Rough figures, taken from calculations and perturbed at random.

Approximate PBE0 puts the (+/0) level relative to the valence band maximum for a W substitutional on Hf complexed with an O monovacancy in ordered Hf0.5Zr0.5O2 (Pc, alloy with ordered site occupancy) at 4.21 eV.
Here the binding energy (energy cost of separating the pair) for neutral defects for As on C's site next to B on C's site in C (Fd-3m) is given by approximate HSE as 6.17 eV.
Here the binding energy (energy cost of separating the pair) for (Ga_Al–Zn_Al)^{+} formed from Ga_Al^{0} + Zn_Al^{+} for a Ga substitutional on Al complexed with a Zn substitutional on Al in sapphire (Al2O3) is given by approximate r²SCAN as 0.1 eV.
With approximate LDA (Quantum ESPRESSO, on a learned potential's structure), the segregation energy normalized by the number of defects for the Ir Σ11(113) grain boundary with H at interstitial sites 1 and 2 is about -0.10 eV.
The approximate r²SCAN+rVV10 prediction for the work of separation W_sep of a film of stannite Cu2CdGeTe4(001) on monoclinic HfS3(001) is 0.7 J m⁻².
For the hole Schottky barrier for the Re2P/InAlP2(001) interface (remark: this method failed its lab check), the approximate r²SCAN with HSE06 band edges value is 1.31 eV.
As for an As substitutional on Si in alpha-quartz SiO2, the (+/-) level relative to the valence band maximum with approximate r²SCAN comes out at about 3.5 eV.
The predicted E_seg (relative to bulk Si0.5Ge0.5) for the Si0.5Ge0.5/Si(111) heterojunction with B on an interfacial Ge or Si site (at a coverage of 1.95 × 10¹⁴ atoms cm⁻²) (remark: the alloy is an ordered stand-in), using approximate HSE, is 0.1 eV.
The approximate r²SCAN value of the minimum segregation energy for Al solute in hcp Co at 800 K is about 0.02 eV.
The approximate r²SCAN work of adhesion Wad for rigid separation for Ti3Tc on amorphous Al2O3 (remark: a learned potential made the glass) is 3.28 J m⁻².
In this work, the work of separation W_sep for Pm-3m ZrIr3(110) on I4/m Nb5Se4(100) at the approximate r²SCAN+rVV10 level is about 2.7 J m⁻².
Property: conduction band lineup (Al0.5Ga0.5As measured from GaAs); system: the Al0.5Ga0.5As-on-GaAs(001) heterointerface; approximate r²SCAN value: about 0.41 eV.
The approximate r²SCAN (VASP, relaxed) prediction for the change in electron Schottky barrier height of the boron dopant replacing silicon at site 1 of atomic plane 3 (coordinated by 4 Si) at the interface between silicon and amorphous Ti0.50Si0.50, sample 25 is 0.64 eV.
Result for the selenium dopant replacing silicon at site 2 of atomic plane 3 (coordinated by 4 Si) at the interface between silicon and amorphous Ti0.50Si0.50, sample 21, approximate HSE06+SOC level, bulk-to-site segregation energy: -1.38 eV.
Note that the approximate r²SCAN+rVV10 with HSE06 band edges valence band lineup (bottom layer measured from the top layer) for GaGeTe on SnS (remark: this method failed a lab check: barrier for holes) is 0.0 eV.
Approximate r²SCAN+rVV10 with HSE06 band edges | a cubic ZnS(110)/orthorhombic Ba2ZnBi2(011) heterostructure | conduction band lineup (film measured from the substrate) | about 0.42 eV
Approximate HSE | a N substitutional on As complexed with a Se substitutional on As in cubic GaAs | binding energy (energy cost of separating the pair) for neutral defects | 0.07 eV
Approximate r²SCAN (VASP, relaxed) puts the change in electron Schottky barrier height for Sb-doped a-Ti0.33(Si,Ge)0.67/Si0.5Ge0.5 contact sample 4 (dopant on Si site 1, plane 3, coordination: 3 Ge + 1 Si) at -0.1 eV.
